Surrogate-model predictions

cubic Sc2O3, complex of Cl replacing an O atom and S on the O site by surrogate HSE06 -> association energy for Cl_O(+1) + S_O(0) → Cl_O–S_O(+1) 0.32 eV
β-Si3N4, Re on Si's site next to Ta on Si's site by ML-HSE06 -> fixed-charge binding energy for Re_Si(-1) + Ta_Si(-1) → Re_Si–Ta_Si(-2) 1.14 eV
α-quartz SiO2 (space group P3221), K atom occupying a Si site beside Fe at a Si site by estimated HSE06 -> binding energy of the -3 complex -0.27 eV
SiC (space group P63mc), N migration by the vacancy mechanism, 4H, on C's site, paired with a vacancy of C, charge +3 by ML-r2SCAN -> rate-limiting migration barrier 4.47 eV
sapphire (Al2O3), Fe substituting for Al and C occupying one Al site on neighbouring sites by ML-predicted HSE06 -> complex binding energy with E_F at the valence band's top -0.69 eV
zinc-blende ZnS, vacancy-assisted Zr on Zn sites (with V_Zn) in charge state 0 by surrogate r2SCAN -> activation energy for migration 1.68 eV
zinc-blende GaP, Be substituting for Ga immediately neighbouring the C_P substitutional defect by estimated HSE06 (remark: shallow levels aren't counted) -> CBM-referenced depth of ε(+1/0) 2.2 eV
wurtzite AlN, Si-on-N substitution directly beside Se at a site normally held by N by surrogate HSE06 -> equilibrium binding energy at the valence band's top -1.23 eV
rutile SnO2 (space group P42/mnm), complex of In substituting for Sn and La at a Sn site by ML-estimated HSE06 -> association energy for In_Sn(0) + La_Sn(+1) → In_Sn–La_Sn(+1) 0.88 eV
monoclinic HfO2, 1NN complex of substitutional As on the O site with one F atom in place of a host O atom by ML-predicted HSE06 -> binding energy evaluated at the host's own trapped hole's level -1.29 eV
quartz-type GeO2, Be substituting for Ge in the first coordination shell of a single Ti atom replacing Ge by surrogate HSE06 (remark: shallow levels aren't counted) -> +2/+1 level, VBM-referenced 0.13 eV
InGaZnO4 (space group P2/m), Ag on Ga's site next to Ge on Ga's site, an ordered alloy by ML-estimated HSE06 -> charge-neutral pair binding energy 2.62 eV
Ga2O3 (space group C2/m), vanadium migration by the interstitial mechanism, β-phase, charge +5 by ML-estimated hybrid DFT (HSE06) -> migration barrier 1.15 eV
diamond cubic Si (space group Fd-3m), one Cu atom in place of a host Si atom immediately neighbouring Ag on the Si sublattice by ML-predicted HSE06 (remark: shallow levels aren't counted) -> -1/-2 level, VBM-referenced 1.05 eV
Si2N2O (space group Cmc21), F_N-O_N complex by estimated HSE06 (remark: shallow levels aren't counted) -> ε(-1/-3) − E_V 6.14 eV
rhombohedral YOF, Nb_Y bound to a nearest-neighbour Y vacancy carrying total charge -1 by ML-predicted HSE06 -> hopping barrier for long-range diffusion 3.4 eV
rhombohedral perovskite LaAlO3, single In atom replacing Al and a single Si atom replacing La on neighbouring sites by estimated HSE06 (remark: shallow levels aren't counted) -> ε(+2/+1) referenced to the valence band edge 0.32 eV
cubic diamond (C), P substituting for C and the O_i defect side by side by estimated HSE06 -> charge-neutral pair binding energy 0.85 eV
tetragonal ZrO2, Sn interstitial, q = 0 by ML-predicted HSE06 -> migration enthalpy 1.1 eV
germanium, complex of a single Ge vacancy and an interstitial N atom at nearest-neighbour separation by estimated HSE06 (remark: shallow levels aren't counted) -> CBM-referenced depth of ε(-1/-2) 0.11 eV
wurtzite ZnO (space group P63mc), substitutional Ag on the Zn sublattice paired with a Cr_i interstitial by ML-predicted HSE06 -> binding energy (Fermi level at mid-gap) 1.71 eV
bulk 2H-MoS2, Ni_i interstitial beside Sc replacing a Mo atom by estimated HSE06 -> binding energy (positive if they attract) (between neutral defects) 1.58 eV
cubic Y2O3 (space group Ia-3), nearest-neighbor pair of interstitial H and Cl on the O site by ML-estimated HSE06 -> binding energy (positive if they attract) (Cl_O(+1) + H_i(+1) → Cl_O–H_i(+2)) -0.03 eV
zinc-blende InP, Fe_In-O_P pair by ML-predicted HSE06 -> energy released by the reaction Fe_In(0) + O_P(+1) → Fe_In–O_P(+1) 0.28 eV
zinc-blende GaAs, nearest-neighbour configuration of one As atom in place of a host Ga atom and Cd on the Ga sublattice by surrogate HSE06 -> complex binding energy, As_Ga(+1) + Cd_Ga(-1) → As_Ga–Cd_Ga(0) 0.34 eV
cuprite Cu2O, interstitially diffusing Pt [0] by ML-r2SCAN -> activation energy for migration 0.85 eV
HfSiO4 (space group I41/amd), Sn on the Hf site beside a N_O substitution by ML-predicted HSE06 -> binding energy of the -3 complex -0.7 eV
tetragonal SrTiO3 (space group I4/mcm), nearest-neighbour configuration of C substituting for Sr and C substituting for Ti by ML-estimated HSE06 -> fixed-charge binding energy (q = -2) 1.11 eV
zinc-blende CdTe, nearest-neighbour pair of a single Na atom replacing Cd and an interstitial C atom by ML-predicted HSE06 (remark: shallow levels aren't counted) -> location of ε(+1/-1) above the valence band edge 0.86 eV
zinc-blende AlAs (space group F-43m), 1NN complex of Sc substituting for Al with C on the As sublattice by ML-predicted HSE06 -> pair binding energy for a Fermi level at mid-gap 0.18 eV
alpha-BeO, H_i interstitial beside a Si_Be substitution by estimated HSE06 (remark: shallow levels aren't counted) -> E_C − ε(+1/-1) 2.36 eV
hexagonal GaN, complex of Ge at a Ga site and substitutional Mn on the Ga sublattice by estimated HSE06 -> pair binding energy at total charge +2 -0.35 eV